Estimated by a model fitted to DFT

| Crystal | Method | Work of separation (WoS) [J/m2] |
|---|---|---|
| P4/mmm MnPd(110) on Pnma FeB(110) | ML-estimated r2SCAN+rVV10 | 3.3 |